Estimated by a model fitted to DFT

## P-6m2 MoP(0001) on Fm-3m CaS(100)
ML-estimated r2SCAN+rVV10 results
remark: this method failed a lab check: work of separation
W_sep: 1.5 J/m²

## HfS2(0001) (P-3m1)/Sr2Si(010) (Pnma) interface
ML-estimated r2SCAN+rVV10 results
W_sep: 1 J/m²